Machine-learning estimates, not calculations

[ML-predicted r2SCAN+rVV10] Fm-3m La(110) on Pnma BaCO3(101) (remark: this method failed a lab check: work of separation): work of separation per unit area = 1 J/m²
[ML-predicted r2SCAN+rVV10] rhombohedral gallium oxide (011̄2)/monoclinic hafnium trisulfide (001) junction: work of separation per unit area = 0.38 J/m²
[ML-predicted r2SCAN+rVV10] cubic strontium zirconate (110)/tetragonal germanium dioxide (110) junction: work of separation per unit area = 1.17 J/m²
[ML-predicted r2SCAN+rVV10] trigonal dititanium oxide (0001)/1:2 ordered perovskite barium magnesium niobate (0001) junction (remark: this method failed a lab check: work of separation): work of separation per unit area = 2.25 J/m²
[ML-predicted r2SCAN+rVV10] zirconium (0001)–strontium oxide (001) interface (remark: this method failed a lab check: a work of adhesion's change between two substrates): interface separation energy = 1.43 J/m²
[ML-predicted r2SCAN+rVV10] L12 HfIr₃ (100)/rhombohedral Ca₂PI (101̄4) junction (remark: this method failed a lab check: work of separation): work of separation per unit area = 2.19 J/m²
[ML-predicted r2SCAN+rVV10] hexagonal Hf₅Si₃ (0001)/trigonal lanthanum oxide (0001) junction (remark: this method failed a lab check: work of separation): work of separation per unit area = 1.91 J/m²
[ML-predicted r2SCAN+rVV10] P63/mmc Tl(10-10) on Pnma PtSi(011): work of separation per unit area = 1.49 J/m²
[ML-predicted r2SCAN+rVV10] Fm-3m VH2(111) on Fm-3m Co2MnSi(211): work of separation per unit area = 2.85 J/m²
[ML-predicted r2SCAN+rVV10] AlB2-type yttrium disilicide (112̄0)/rhombohedral RbDyS₂ (112̄0) junction (remark: this method failed a lab check: work of separation): work of separation per unit area = 0.82 J/m²
[ML-predicted r2SCAN+rVV10] hexagonal Pd₂Ge (101̄0)/α-MoGe₂ (101) junction: work of separation per unit area = 2.92 J/m²
[ML-predicted r2SCAN+rVV10] rhombohedral titanium(III) oxide (112̄0)/C49 zirconium disilicide (010) junction: work of separation per unit area = 1.98 J/m²
[ML-predicted r2SCAN+rVV10] cubic yttrium antimonide (100)/face-centered cubic silver (111) junction: work of separation per unit area = 1.3 J/m²
[ML-predicted r2SCAN+rVV10] cubic sodium bromide (100)/cubic argon (100) junction: work of separation per unit area = 0.09 J/m²
[ML-predicted r2SCAN+rVV10] cubic niobium monoxide (110)/fcc platinum (111) junction: work of separation per unit area = 3.46 J/m²
[ML-predicted r2SCAN+rVV10] tetragonal tantalum dioxide (100)/orthorhombic dinickel germanide (101) junction: work of separation per unit area = 1.29 J/m²
[ML-predicted r2SCAN+rVV10] L21 Co₂MnGe (110)/tetragonal tin dioxide (100) junction (remark: this method failed a lab check: work of separation): work of separation per unit area = 1.89 J/m²
[ML-predicted r2SCAN+rVV10] hexagonal NdGa₂ (101̄2)/rock-salt magnesium oxide (100) junction (remark: this method failed a lab check: work of separation): work of separation per unit area = 0.88 J/m²
[ML-predicted r2SCAN+rVV10] tetragonal copper dialuminide (101)/orthorhombic tin sesquisulfide (001) junction (remark: this method failed a lab check: work of separation): work of separation per unit area = 0.91 J/m²
[ML-predicted r2SCAN+rVV10] lead (001)–niobium monoxide (110) interface (remark: this method has passed no lab check, and failed one on pairs that react): interface separation energy = 1.79 J/m²
[ML-predicted r2SCAN+rVV10] orthorhombic calcium titanate (001)/rhombohedral aluminum fluoride (101̄4) junction: work of separation per unit area = 1.46 J/m²
[ML-predicted r2SCAN+rVV10] P42/mnm TiO2(101) on C2/c SrGa4O7(100): work of separation per unit area = 2.02 J/m²
[ML-predicted r2SCAN+rVV10] tetragonal copper dialuminide (101)/cubic sodium chloride (100) junction (remark: this method failed a lab check: work of separation): work of separation per unit area = 0.27 J/m²
[ML-predicted r2SCAN+rVV10] Pb(001) on NaF(001) (rock salt structure) (remark: this method failed a lab check: a work of adhesion's change between two substrates): interface separation energy = 0.23 J/m²